These calculated values have been blurred a little, so none is exact

{"formula": "alpha-aluminum(III) oxide", "sg": "R-3c", "case": "La–Ge defect pair (La_Al–Ge_Al)", "xc": "approximate HSE06", "remark": "some electrons of Ge_Al–La_Al(-3) may be the host's own", "(-/3-) CTL above the VBM [eV]": 7.21}
{"formula": "diamond cubic elemental silicon", "case": "N–As defect pair (N_Si–As_Si)", "xc": "approximate HSE06", "association energy for EF at midgap (isolated defects minus complex) [eV]": 1.31}
{"formula": "4H-SiC", "sg": "P63mc", "case": "N on C's site next to a vacancy of C", "xc": "approximate HSE06", "(0/-) CTL below the CBM [eV]": 1.28}
{"formula": "monoclinic hafnium(IV) oxide", "sg": "P2₁/c", "case": "Sn–C defect pair (Sn_Hf–C_O)", "xc": "approximate HSE06", "remark": "some electrons of C_O–Sn_Hf(-4) may be the host's own", "(2-/4-) CTL above the VBM [eV]": 5.17}
{"formula": "wurtzite aluminium nitride", "sg": "P6₃mc", "case": "Ga–Ga defect pair (Ga_Al–Ga_Al)", "xc": "approximate HSE06", "association energy for EF at midgap (isolated defects minus complex) [eV]": 0.13}
{"formula": "alpha-quartz SiO2", "sg": "P3221", "case": "C on O's site next to C on Si's site", "xc": "approximate HSE06", "remark": "C_O–C_Si(+4) may not be converged; the host may rearrange around C_O–C_Si(+4)", "(4+/2+) CTL above the VBM [eV]": 0.28}
{"formula": "beta-Ga2O3", "sg": "C2/m", "case": "N on O's site next to interstitial Ga", "xc": "approximate HSE06", "association energy for neutral pair from neutral constituents (isolated defects minus complex) [eV]": 2.11}
{"formula": "tetragonal strontium titanium trioxide", "case": "interstitial Na diffusion, q = +1", "xc": "approximate r2SCAN", "migration barrier for 3D diffusion [eV]": 1.32}
{"formula": "diamond-cubic germanium", "sg": "Fd-3m", "case": "H–vacancy defect pair (Hᵢ–V_Ge)", "xc": "approximate HSE06", "association energy for (V_Ge–Hᵢ)′′ from V_Ge′ + Hᵢ′ (isolated defects minus complex) [eV]": 2.41}
{"formula": "monoclinic zirconium(IV) oxide", "sg": "P2₁/c", "case": "H–H defect pair (Hᵢ–Hᵢ)", "xc": "approximate HSE06", "(2+/0) CTL above the VBM [eV]": 3.44}
{"formula": "ordered ferroelectric Hf₀.₅Zr₀.₅O₂", "case": "interstitial He diffusion, q = 0", "xc": "approximate HSE06", "migration barrier within the (0 1 0) plane [eV]": 1.2}
{"formula": "beta-trisilicon tetranitride", "case": "H–Si defect pair (Hᵢ–Si_N)", "xc": "approximate HSE06", "(2+/0) CTL above the VBM [eV]": 1.77}
{"formula": "bixbyite diindium trioxide", "case": "vacancy-assisted diffusion of substitutional Y on In sites, q = -3", "xc": "approximate r2SCAN", "migration barrier for 3D diffusion [eV]": 2.42}
{"formula": "calcium difluoride (CaF₂)", "sg": "Fm-3m", "case": "H–Na defect pair (Hᵢ–Na_Ca)", "xc": "approximate HSE06", "(+/0) CTL below the CBM [eV]": 8.64}
{"formula": "zircon (ZrSiO₄)", "case": "Y–Y defect pair (Y_Zr–Y_Zr)", "xc": "approximate HSE06", "(0/-) CTL below the CBM [eV]": 6.12}
{"formula": "tungstenite (tungsten(IV) sulfide)", "sg": "P6₃/mmc", "case": "O–Mo defect pair (O_S–Mo_W)", "xc": "approximate HSE06", "association energy for EF at midgap (isolated defects minus complex) [eV]": 0.2}
{"formula": "hafnium(IV) silicate (HfSiO₄)", "sg": "I4₁/amd", "case": "Ti–Si defect pair (Ti_Hf–Si_Hf)", "xc": "approximate HSE06", "(0/-) CTL above the VBM [eV]": 3.49}
{"formula": "red copper oxide (Cu₂O)", "sg": "Pn-3m", "case": "Zn–Zn defect pair (Zn_Cu–Zn_Cu)", "xc": "approximate HSE06", "(2+/+) CTL above the VBM [eV]": 0.28}
{"formula": "cubic yttrium sesquioxide", "sg": "Ia-3", "case": "Ca–Ca defect pair (Ca_Y–Ca_Y)", "xc": "approximate HSE06", "association energy for neutral pair from neutral constituents (isolated defects minus complex) [eV]": 0.62}
{"formula": "hexagonal La2O3", "sg": "P-3m1", "case": "Al on La's site next to Ge on La's site", "xc": "approximate HSE06", "association energy for EF at midgap (isolated defects minus complex) [eV]": -0.28}
{"formula": "wurtzite GaN", "sg": "P63mc", "case": "O on N's site next to S on N's site", "xc": "approximate HSE06", "(2+/0) CTL above the VBM [eV]": 3.23}
{"formula": "zincblende gallium(III) antimonide", "case": "vacancy–Te defect pair (V_Ga–Te_Sb)", "xc": "approximate HSE06", "association energy for (Te_Sb–V_Ga)′ from Te_Sb• + V_Ga′′ (isolated defects minus complex) [eV]": 0.54}
{"formula": "zinc-blende SiGe", "sg": "F-43m", "case": "P on Ge's site next to a vacancy of Ge, an ordered alloy", "xc": "approximate HSE06", "remark": "P_Ge–v_Ge(-1) can rearrange into a lower defect; the host may rearrange around P_Ge–v_Ge(-1); P_Ge–v_Ge can rearrange into a lower defect; v_Ge(-1) can rearrange into a lower defect", "association energy for EF at midgap (isolated defects minus complex) [eV]": 0.93}
{"formula": "2H-moly disulfide", "case": "P–C defect pair (P_S–C_S)", "xc": "approximate HSE06", "remark": "C_S–P_S(-2) has its parts in two layers", "(-/2-) CTL above the VBM [eV]": 2.35}